| crystal | method | remark | Young's modulus [GPa] |
|---|---|---|---|
| amorphous Co69Si20Y11 oxide | ML-r2SCAN+rVV10 | a learned potential made the glass | 93 |
| amorphous silicon zirconium aluminum zinc oxide (Si0.58Zr0.17Al0.16Zn0.09O1.83) | ML-r2SCAN+rVV10 | a learned potential made the glass | 78 |
| amorphous SnSe | ML-r2SCAN+rVV10 | a learned potential made the glass | 28.2 |
| amorphous Al69Zr22Si9 oxynitride with 50% N | ML-r2SCAN+rVV10 | a learned potential made the glass | 176 |
| amorphous Sn43H35N22 at 2.170 g/cm³ | ML-r2SCAN+rVV10 | a learned potential made the glass | 64 |
| amorphous Ge0.271B0.552N0.177:H (4 at.% H, mass density 2.179 g cm⁻³) | ML-r2SCAN+rVV10 | a learned potential made the glass | 152 |
| amorphous Zn79Mo12In9 oxide | ML-r2SCAN+rVV10 | a learned potential made the glass | 86 |
| amorphous Se47Ba44Zr9 oxide | ML-r2SCAN+rVV10 | a learned potential made the glass | 36.4 |
| amorphous bismuth zirconium lead oxide (Bi0.58Zr0.23Pb0.19O1.52) | ML-r2SCAN+rVV10 | a learned potential made the glass | 45.6 |
| amorphous Si73Zr19Ca8 oxynitride with 63% N | ML-r2SCAN+rVV10 | a learned potential made the glass | 157 |
| amorphous Sb31Se37Te32 | ML-r2SCAN+rVV10 | a learned potential made the glass | 20.1 |
| amorphous Si25.7Mg8Ca4.4B2O46.1N13.8 | ML-r2SCAN+rVV10 | a learned potential made the glass | 101 |